| crystal | space group | method | cohesive energy [eV/atom] |
|---|---|---|---|
| K11LiCu7PdO18 | Imm2 | ML-r2SCAN meta-GGA | 3.64 |